Properties predicted by machine learning for known or invented materials:

We ran an ML model of a dielectric-dependent hybrid + spin-orbit coupling on the Ba₀.₅Sr₀.₅HfO₃–NaNbO₃ heterointerface, (001) orientation, at the in-plane lattice constant of Ba₀.₅Sr₀.₅HfO₃ (remark: this method failed a lab check) and found that its valence band offset (Ba₀.₅Sr₀.₅HfO₃ relative to NaNbO₃) is -0.71 eV.
We ran an ML model of a dielectric-dependent hybrid + spin-orbit coupling on the CaSn₀.₅Ge₀.₅O₃–KTa₀.₅Nb₀.₅O₃ heterointerface, (001) orientation, at the in-plane lattice constant of PbTiO₃ (remark: this method failed a lab check) and found that its valence band offset (CaSn₀.₅Ge₀.₅O₃ relative to KTa₀.₅Nb₀.₅O₃) is -0.39 eV.
When the PbHf₀.₂₅Ge₀.₇₅O₃–Sr₀.₅Ca₀.₅Sn₀.₂₅Ti₀.₇₅O₃ heterointerface, (001) orientation, at the in-plane lattice constant of NaSbO₃ is calculated with an ML model of a dielectric-dependent hybrid + spin-orbit coupling (remark: this method failed a lab check), the valence band offset (PbHf₀.₂₅Ge₀.₇₅O₃ relative to Sr₀.₅Ca₀.₅Sn₀.₂₅Ti₀.₇₅O₃) is 1.02 eV.
We ran an ML model of a dielectric-dependent hybrid + spin-orbit coupling on the BaGeO₃–SrSn₀.₇₅Ti₀.₂₅O₃ heterointerface, (001) orientation, at the in-plane lattice constant of NdScO₃ (remark: this method failed a lab check) and found that its valence band offset (BaGeO₃ relative to SrSn₀.₇₅Ti₀.₂₅O₃) is 0.51 eV.
We ran an ML model of a dielectric-dependent hybrid + spin-orbit coupling on the β-Al₀.₅In₀.₅GaO₃–β-AlIn₀.₂₅Ga₀.₇₅O₃ heterointerface, (2̄01) orientation, at the in-plane lattice constant of β-Al₀.₅Ga₁.₅O₃ (remark: this method failed a lab check) and found that its valence band offset (β-Al₀.₅In₀.₅GaO₃ relative to β-AlIn₀.₂₅Ga₀.₇₅O₃) is 0.49 eV.
We ran an ML model of a dielectric-dependent hybrid + spin-orbit coupling on SrTiO3/AgNbO3 on Ba0.5Sr0.5Sn0.25Ge0.75O3(001) (remark: this method failed a lab check) and found that its valence band offset (SrTiO₃ relative to AgNbO₃) is -0.56 eV.
When the La₀.₅Y₀.₅GaO₃–YScO₃ heterointerface, (001) orientation, at the in-plane lattice constant of BaZr₀.₇₅Sn₀.₂₅O₃ is calculated with an ML model of a dielectric-dependent hybrid + spin-orbit coupling (remark: this method failed a lab check), the valence band offset (La₀.₅Y₀.₅GaO₃ relative to YScO₃) is -0.03 eV.
We ran an ML model of a dielectric-dependent hybrid + spin-orbit coupling on the β-Al₀.₇₅In₀.₂₅GaO₃–β-Al₀.₇₅In₀.₅Ga₀.₇₅O₃ heterointerface, (010) orientation, at the in-plane lattice constant of β-Al₁.₂₅In₀.₂₅Ga₀.₅O₃ (remark: this method failed a lab check) and found that its valence band offset (β-Al₀.₇₅In₀.₂₅GaO₃ relative to β-Al₀.₇₅In₀.₅Ga₀.₇₅O₃) is -0.05 eV.
We ran an ML model of a dielectric-dependent hybrid + spin-orbit coupling on the PbSnO₃–Ba₀.₅Sr₀.₅TiO₃ heterointerface, (001) orientation, at the in-plane lattice constant of PbZrO₃ (remark: this method failed a lab check) and found that its valence band offset (PbSnO₃ relative to Ba₀.₅Sr₀.₅TiO₃) is 0.13 eV.
We ran an ML model of a dielectric-dependent hybrid + spin-orbit coupling on the β-Al₁.₅In₀.₅O₃–β-Ga₂O₃ heterointerface, (2̄01) orientation, at the in-plane lattice constant of β-Al₀.₂₅Ga₁.₇₅O₃ (remark: this method failed a lab check) and found that its valence band offset (β-Al₁.₅In₀.₅O₃ relative to β-Ga₂O₃) is -0.03 eV.
We ran an ML model of a dielectric-dependent hybrid + spin-orbit coupling on the PbZrO₃–La₀.₅Bi₀.₅In₀.₅Y₀.₅O₃ heterointerface, (001) orientation, at the in-plane lattice constant of Ba₀.₅Sr₀.₅HfO₃ (remark: this method failed a lab check) and found that its valence band offset (PbZrO₃ relative to La₀.₅Bi₀.₅In₀.₅Y₀.₅O₃) is 0.13 eV.
We ran an ML model of a dielectric-dependent hybrid + spin-orbit coupling on the KTaO₃–SrZr₀.₇₅Hf₀.₂₅O₃ heterointerface, (001) orientation, at the in-plane lattice constant of KTaO₃ (remark: this method failed a lab check) and found that its valence band offset (KTaO₃ relative to SrZr₀.₇₅Hf₀.₂₅O₃) is 0.23 eV.